| compound | method | remark | result |
|---|---|---|---|
| In0.25Ga0.75P0.1875Sb0.8125/Cd0.625Mg0.375S0.6875Se0.125Te0.1875 heterojunction, strained to InP (001) | ML-HSE06 with spin–orbit coupling | this method failed a lab check | valence band offset of In0.25Ga0.75P0.1875Sb0.8125 with respect to Cd0.625Mg0.375S0.6875Se0.125Te0.1875 1.70 eV |
| a-SiO2/GdO_x/a-HfO2 (3.6×10¹⁴ Gd atoms/cm² in the interlayer) | ML-DFT (r2SCAN) | a learned potential made the glass; this method failed a lab check; the HfO2 is largely crystalline | threshold voltage shift ΔVth -0.446 V |
| NiBi2/GaSb (100) contact | ML-r2SCAN with HSE06 band edges | this method failed a lab check | n-SBH 0.43 eV |
| Mg (0001) deposited on SrTiO3 (110) | ML-r2SCAN+rVV10 | this method failed a lab check | work of interfacial separation 1.21 J/m^2 |